Surrogate-model predictions

| Crystal | Functional | Remark | Work of separation [J/m²] |
|---|---|---|---|
| TaN(10-10) (P-62m) deposited on orthorhombic Ta3N5(001) | ML-r2SCAN+rVV10 | this method failed a lab check: work of separation | 3.67 |
| trigonal Ti6O(10-10) deposited on hexagonal TaGe2(10-11) | ML-r2SCAN+rVV10 | - | 4.47 |